Estimates, from a fitted model

For each compound: ML-estimated energy of formation [eV/atom]; ML-estimated average volume per atom [Å³ per atom]; ML-estimated modulus of compression [GPa]
MnTe1.786S0.094 is -0.44 27 36
Ga2(SO4)3(H2O)9 is -1.3 9.2 29
Ti2PbCl9 is -1.6 28 12
CuAs4O11 is -1.3 12.3 58
RhBr3 is -0.59 26 24
SrSnF6 is -3.3 17.2 23
Sc3Co37Pt7 is -0.15 12.6 190
TaFe3F11 is -2.8 12.9 58
Na2Al2Er2Te7 is -1.1 31 24
Y2S2O7 is -2.7 13.0 90
Ce2.8Sm0.2N4 (P63) is -1.6 15.9 130
Na3Zn2 is 0.00 27 17
Ni2PHS5 is -0.40 17.7 35
TmRu2 is -0.34 17.2 180
Rb2Nb4Cr3O20 is -2.3 15.5 42
monoclinic La2HgO4 (C2/m) is -2.8 17.2 90
monoclinic Sr5CrO8 (P2_1/c) is -2.9 15.4 90
Li3CN2 is -0.69 10.2 45
YbPrSc3As3O15 is -2.9 12.9 130
Ga3Mn5 is -0.19 13.8 110
Rb2Li2BeH6 is -0.37 14.5 18
Rb2YCoBr7 is -1.8 33 15
KGeBi5S9 is -0.47 26 37
RhCd is -0.17 16.2 150